{"compound": "AgCuHfS3", "space_group": "Cm", "method": "ML-DFT-r2SCAN", "predicted least direct gap [eV]": 1.05}
{"compound": "ZnCu2LaO4", "space_group": "#164", "method": "ML-DFT-HSE06", "predicted least direct gap [eV]": 1.96}
{"compound": "Ba4GeI4", "space_group": "#12", "method": "ML-r²SCAN+rVV10", "predicted least direct gap [eV]": 0.50}
{"compound": "Sr2Ge6Mo4OsO24", "space_group": "#63", "method": "ML-r²SCAN+U", "predicted least direct gap [eV]": 1.43}
{"compound": "RuSnMnO6", "space_group": "#102", "method": "ML-DFT-HSE06", "predicted least direct gap [eV]": 1.49}
{"compound": "Y3KF10", "space_group": "#186", "method": "ML-DFT-HSE06", "predicted least direct gap [eV]": 9.37}
{"compound": "Ga3Tl7Se8", "space_group": "#147", "method": "ML-DFT-HSE06", "predicted least direct gap [eV]": 1.71}
{"compound": "RbMoSbO6", "space_group": "P4122", "method": "ML-DFT-HSE06", "predicted least direct gap [eV]": 3.70}
{"compound": "ordered Sn0.75Si0.25S", "space_group": "#21", "method": "ML-DFT-HSE06", "predicted least direct gap [eV]": 1.49}
{"compound": "SrYScMn2CdO9", "space_group": "Cc", "method": "ML-r²SCAN+U", "predicted least direct gap [eV]": 2.00}
{"compound": "VAgNa2Cl6", "space_group": "#146", "method": "ML-r²SCAN+U", "predicted least direct gap [eV]": 1.25}
{"compound": "In2PtSiS6", "space_group": "#81", "method": "ML-r²SCAN+rVV10", "predicted least direct gap [eV]": 1.53}
{"compound": "SmLi3P2S8", "space_group": "#4", "method": "ML-DFT-HSE06", "remark": "4f levels left out", "predicted least direct gap [eV]": 3.22}
{"compound": "Ta6La2Sr3Na6O24", "space_group": "#166", "method": "ML-DFT-HSE06", "predicted least direct gap [eV]": 4.32}
{"compound": "K2H2SiP4O14", "space_group": "P-1", "method": "ML-DFT-r2SCAN", "predicted least direct gap [eV]": 6.40}
{"compound": "Mg3BaTe4", "space_group": "#123", "method": "ML-DFT-HSE06", "predicted least direct gap [eV]": 1.67}
{"compound": "Co3O7P", "space_group": "#160", "method": "ML-DFT-HSE06", "predicted least direct gap [eV]": 2.91}
{"compound": "SiF", "space_group": "C2/m", "method": "ML-r²SCAN+rVV10", "predicted least direct gap [eV]": 1.08}
{"compound": "KRb2OBr", "space_group": "#123", "method": "ML-DFT-HSE06", "predicted least direct gap [eV]": 1.79}
{"compound": "Ca2AsCl", "space_group": "#166", "method": "ML-HSE06+D3", "predicted least direct gap [eV]": 2.30}
{"compound": "WNa3KO5", "space_group": "#12", "method": "ML-DFT-HSE06", "predicted least direct gap [eV]": 5.37}
{"compound": "CoAsIO6", "space_group": "C2/c", "method": "ML-DFT-HSE06", "predicted least direct gap [eV]": 3.02}
{"compound": "Cs2Li2SnTe4", "space_group": "Fmm2", "method": "ML-DFT-HSE06", "predicted least direct gap [eV]": 1.84}
{"compound": "IrSc15O24", "space_group": "#148", "method": "ML-DFT-HSE06", "predicted least direct gap [eV]": 3.91}
{"compound": "(CH4)2Mg3(PO3F)4", "space_group": "#14", "method": "ML-r²SCAN+rVV10", "predicted least direct gap [eV]": 6.63}
{"compound": "Mn2GaTaO6", "space_group": "R3", "method": "ML-r²SCAN+U", "predicted least direct gap [eV]": 3.33}
{"compound": "Cr(BiO4)(OH)", "space_group": "R-3m", "method": "ML-DFT-HSE06", "predicted least direct gap [eV]": 2.94}
{"compound": "SnSiO2Cl4", "space_group": "P-1", "method": "ML-DFT-HSE06", "predicted least direct gap [eV]": 4.67}
{"compound": "BiScRb2F8", "space_group": "#15", "method": "ML-DFT-HSE06", "predicted least direct gap [eV]": 6.53}
{"compound": "Ca2AgTlCl6", "space_group": "#146", "method": "ML-DFT-HSE06", "predicted least direct gap [eV]": 5.02}
{"compound": "K2ZnCl4", "space_group": "Pna21", "method": "ML-DFT-HSE06", "predicted least direct gap [eV]": 6.01}
{"compound": "K2SO4", "space_group": "Pnma", "method": "ML-DFT-r2SCAN", "predicted least direct gap [eV]": 6.36}